These calculated values have been blurred a little, so none is exact

approximate r²SCAN gives Ar hopping between interstitial positions in germanium (Ge) (Fd-3m) (diamond-cubic, net charge 0) a migration barrier (in all three dimensions) of 1.55 eV.

approximate r²SCAN predicts that Si hopping between interstitial positions in aluminum(III) oxide (Al₂O₃) (R-3c) (corundum, net charge +4) (remark: r2SCAN's barrier changed by +0.51 eV from the smaller supercell to the larger, so it may not be converged in the cell's size) has a migration barrier (in all three dimensions) of 3.33 eV.

approximate HSE gives a complex of an Al atom occupying a Zr lattice site and an Y atom occupying a Hf lattice site (Al_Zr–Y_Hf) in ordered Hf₀.₅Zr₀.₅O₂ (Pc) (compositionally ordered alloy) a transition level above valence band (0/-2) of 1.21 eV.

approximate HSE gives a complex of substitutional As and interstitial C (As_C–Cᵢ) in cubic diamond (carbon) a binding energy (positive if they attract) (As_C(+1) + C_i(0) → As_C–C_i(+1)) of 1.41 eV.